ML estimates for possibly hypothetical materials.

ML-r2SCAN, quasi-harmonic to first order gives cubic Ga2 Ge1 Mn6 (Fm3̄m, no. 225) a direction-averaged linear expansion coefficient αL(300 K) computed with the r2SCAN functional of 17.1 ×10⁻⁶ K⁻¹.

ML-r2SCAN, quasi-harmonic to first order predicts that Mg8Nb3FePt12 (Pm) has a direction-averaged linear expansion coefficient αL(300 K) computed with the r2SCAN functional of 10.6 ×10⁻⁶ K⁻¹.

ML-r²SCAN predicts that trigonal germanium disulfide (P3₁21, no. 152) has a mean linear CTE at room temperature of 12.2 ×10⁻⁶ K⁻¹.

ML-r²SCAN predicts that hexagonal Sb3 Sr2 Zn6 (P6̄2m, no. 189) has a mean linear CTE at room temperature of 20.2 ×10⁻⁶ K⁻¹.

ML-r2SCAN, quasi-harmonic to first order gives LaAcBe2O5 (Cc) a direction-averaged linear expansion coefficient αL(300 K) computed with the r2SCAN functional of 10.7 ×10⁻⁶ K⁻¹.

ML-r²SCAN predicts that orthorhombic silver arsenate (Pmn2₁, no. 31) has a mean linear CTE at room temperature of 11.2 ×10⁻⁶ K⁻¹.

ML-r2SCAN+rVV10 predicts that monoclinic Ge2 P1 S3 Y6 (C2/m, no. 12) has a mean linear CTE at room temperature of 10.1 ×10⁻⁶ K⁻¹.

ML-r2SCAN, quasi-harmonic to first order predicts that tetragonal S16 Sr1 Zn15 (P42₁2, no. 90) has a direction-averaged linear expansion coefficient αL(300 K) computed with the r2SCAN functional of 7.8 ×10⁻⁶ K⁻¹.

ML-r2SCAN+rVV10 gives cubic Ba3 O1 Sn1 (Pm3̄m, no. 221) a mean linear CTE at room temperature of 15.0 ×10⁻⁶ K⁻¹.

ML-r2SCAN, quasi-harmonic to first order gives Zr3Co14Ag4Ru7 (C2/c) a direction-averaged linear expansion coefficient αL(300 K) computed with the r2SCAN functional of 10.2 ×10⁻⁶ K⁻¹.

ML-r2SCAN, quasi-harmonic to first order gives orthorhombic Nb1 O7 Y3 (C222₁, no. 20) a direction-averaged linear expansion coefficient αL(300 K) computed with the r2SCAN functional of 4.8 ×10⁻⁶ K⁻¹.

ML-r2SCAN, quasi-harmonic to first order predicts that hexagonal C1 Ti1 V1 Zr1 (P6₃mc, no. 186) has a direction-averaged linear expansion coefficient αL(300 K) computed with the r2SCAN functional of 6.2 ×10⁻⁶ K⁻¹.

ML-r2SCAN, quasi-harmonic to first order predicts that monoclinic O6 Pb3 Te1 (P2₁/c, no. 14) has a direction-averaged linear expansion coefficient αL(300 K) computed with the r2SCAN functional of 9.5 ×10⁻⁶ K⁻¹.

ML-r²SCAN gives monoclinic Ge4 La2 Zr3 (P2₁/c, no. 14) a mean linear CTE at room temperature of 9.7 ×10⁻⁶ K⁻¹.

ML-r2SCAN, quasi-harmonic to first order gives monoclinic Ca7 O2 Pb8 S21 (P2₁/c, no. 14) a direction-averaged linear expansion coefficient αL(300 K) computed with the r2SCAN functional of 14.9 ×10⁻⁶ K⁻¹.

ML-r²SCAN gives cubic Hf4 Ir2 Ni1 Pt7 (Pm3̄m, no. 221) a mean linear CTE at room temperature of 7.9 ×10⁻⁶ K⁻¹.

ML-r²SCAN predicts that GeC (F-43m) has a mean linear CTE at room temperature of 3.2 ×10⁻⁶ K⁻¹.

ML-r²SCAN gives Hf5Al2B3 (R-3m) a mean linear CTE at room temperature of 7.0 ×10⁻⁶ K⁻¹.

ML-r²SCAN predicts that monoclinic Ca1 In1 Ru3 Sb5 (Cm, no. 8) has a mean linear CTE at room temperature of 9.8 ×10⁻⁶ K⁻¹.

ML-r2SCAN, quasi-harmonic to first order gives cubic F2 Ga1 (Fm3̄m, no. 225) a direction-averaged linear expansion coefficient αL(300 K) computed with the r2SCAN functional of 25.9 ×10⁻⁶ K⁻¹.

ML-r²SCAN gives cubic As1 Bi2 S4 Te1 (F4̄3m, no. 216) a mean linear CTE at room temperature of 17.6 ×10⁻⁶ K⁻¹.

ML-r2SCAN, quasi-harmonic to first order gives trigonal Cr2 Mn1 N3 (P3̄m1, no. 164) a direction-averaged linear expansion coefficient αL(300 K) computed with the r2SCAN functional of 7.2 ×10⁻⁶ K⁻¹.

ML-r2SCAN, quasi-harmonic to first order gives Cd2SiO4 (Pnma) a direction-averaged linear expansion coefficient αL(300 K) computed with the r2SCAN functional of 6.6 ×10⁻⁶ K⁻¹.

ML-r2SCAN, quasi-harmonic to first order gives orthorhombic Ag1 Co1 Ge2 Ni1 (Pmma, no. 51) a direction-averaged linear expansion coefficient αL(300 K) computed with the r2SCAN functional of 14.0 ×10⁻⁶ K⁻¹.

ML-r2SCAN, quasi-harmonic to first order predicts that Zr3Co2Ga6 (Pmmn) has a direction-averaged linear expansion coefficient αL(300 K) computed with the r2SCAN functional of 11.1 ×10⁻⁶ K⁻¹.

ML-r2SCAN, quasi-harmonic to first order predicts that CaLaSb4Rh4 (P21) has a direction-averaged linear expansion coefficient αL(300 K) computed with the r2SCAN functional of 10.8 ×10⁻⁶ K⁻¹.

ML-r²SCAN gives hexagonal Mg1 Mo1 Zr1 (P6̄2m, no. 189) a mean linear CTE at room temperature of 9.0 ×10⁻⁶ K⁻¹.

ML-r2SCAN, quasi-harmonic to first order gives hexagonal Bi1 Cr1 Pd1 V4 (P6₃/mmc, no. 194) a direction-averaged linear expansion coefficient αL(300 K) computed with the r2SCAN functional of 11.6 ×10⁻⁶ K⁻¹.

ML-r²SCAN gives orthorhombic B2 Si1 (Pnma, no. 62) a mean linear CTE at room temperature of 4.1 ×10⁻⁶ K⁻¹.

ML-r2SCAN, quasi-harmonic to first order predicts that hexagonal Ni8 Sb2 Se3 Te3 (P6₃/mmc, no. 194) has a direction-averaged linear expansion coefficient αL(300 K) computed with the r2SCAN functional of 14.1 ×10⁻⁶ K⁻¹.

ML-r2SCAN, quasi-harmonic to first order predicts that tetragonal Cu1 La1 Sc2 (P4/mmm, no. 123) has a direction-averaged linear expansion coefficient αL(300 K) computed with the r2SCAN functional of 12.5 ×10⁻⁶ K⁻¹.

ML-r2SCAN, quasi-harmonic to first order predicts that orthorhombic Ir1 Sb2 Zr5 (Pnma, no. 62) has a direction-averaged linear expansion coefficient αL(300 K) computed with the r2SCAN functional of 8.8 ×10⁻⁶ K⁻¹.